Compound & Space group & Theory & Valence-band density-of-states effective mass [m₀] \\
\hline
Cu2SiTe2Se & Cc & ML-r2SCAN+rVV10 & 0.9 \\